Estimated by a model fitted to DFT

estimated HSE06 predicts that the +1 state of mobile interstitial In in polar orthorhombic HfO2 has an activation energy for migration of 1.7 eV.
ML-estimated r2SCAN gives the Ba_C–V_C complex, q = -2 in 4H-SiC a migration barrier of 4.32 eV.
ML-HSE06 predicts that the C_O-Lu_Si pair in alpha-quartz SiO2 (P3221) has a fixed-charge binding energy for C_O(+2) + Lu_Si(+1) → C_O–Lu_Si(+3) of 5.08 eV.